Be$_5$TiN$_4$ (Pmmn, orthorhombic) by ML-r2SCAN meta-GGA -> reflectance below the gap 0.211
Ba7RaLa4Os4O24 (Pnma) by ML-HSE06 hybrid DFT -> reflectance below the gap 0.140